Estimated by a model fitted to DFT

4H-SiC, one Sb atom in place of a host C atom and one F atom in place of a host Si atom on neighbouring sites | ML-HSE06 (remark: shallow levels aren't counted) | distance of the +1/0 level below the conduction band: 1.58 eV
HfZrO4 (Pc), N at an interstitial site in the first coordination shell of the Y-on-Zr substitution, an ordered alloy | ML-estimated HSE06 (remark: shallow levels aren't counted) | CBM-referenced depth of ε(+3/+2): 4.93 eV
wurtzite AlN (P63mc), Si atom occupying a N site beside substitutional In on the Al sublattice | ML-predicted HSE06 (remark: shallow levels aren't counted) | E_C − ε(+5/+4): 5.33 eV
hexagonal La2O3, copper replacing a lanthanum atom paired with germanium on the lanthanum site | ML-predicted HSE06 (remark: shallow levels aren't counted) | +2/+1 transition level relative to the CBM (downward): 4.86 eV
HfO2 (Pca21), Si occupying one Hf site directly beside one Co atom in an interstitial position | ML-estimated HSE06 (remark: shallow levels aren't counted) | depth of the +2/+1 level below the CBM: 3.16 eV
α-Al2O3, complex of C at an O site and Li at an Al site | ML-predicted HSE06 (remark: shallow levels aren't counted) | +1/0 thermodynamic level below the CBM: 4.84 eV
c-BN, nearest-neighbor pair of oxygen in place of one nitrogen atom and a Nb_B substitution | estimated HSE06 (remark: shallow levels aren't counted) | +2/+1 level below the conduction band minimum: 3.4 eV
germanium, Ga at a Ge site paired with a Ni interstitial | estimated HSE06 (remark: shallow levels aren't counted) | 0/-1 thermodynamic level below the CBM: 0.47 eV
rutile SnO2 (P42/mnm), complex of the Hf-on-Sn substitution and a vacancy on the Sn sublattice at nearest-neighbour separation | ML-HSE06 (remark: shallow levels aren't counted) | CBM-referenced depth of ε(+1/0): 2.01 eV
β-Ga2O3, O interstitial beside N at an O site | estimated HSE06 (remark: shallow levels aren't counted) | CBM-referenced depth of ε(+3/+2): 2.95 eV
β-Si3N4, substitutional Zn on the Si site adjacent to a vacant N site | ML-predicted HSE06 (remark: shallow levels aren't counted) | transition level below conduction band (-2/-3): 0.91 eV
anatase TiO2, 1NN complex of the Ga-on-Ti substitution with one Cu atom in an interstitial position | ML-estimated HSE06 (remark: shallow levels aren't counted) | energy of the +1/0 transition below the conduction band bottom: 1.4 eV
bixbyite Y2O3, extra Y atom between lattice sites with a single Be interstitial as its nearest neighbour | estimated HSE06 (remark: shallow levels aren't counted) | ε(0/-1) measured down from the conduction band edge: 0.25 eV
zinc-blende GaP (F-43m), Na_i defect with the Nb-on-Ga substitution as its nearest neighbour | ML-predicted HSE06 (remark: shallow levels aren't counted) | distance of the +1/0 level below the conduction band: 0.51 eV
zinc-blende AlAs, Se atom occupying an As site next to interstitial Al | ML-estimated HSE06 (remark: shallow levels aren't counted) | depth of the +2/0 level below the CBM: 0.28 eV
rutile GeO2, complex of Ba replacing a Ge atom and a Ge vacancy | surrogate HSE06 (remark: shallow levels aren't counted) | +2/+1 transition level relative to the CBM (downward): 3.44 eV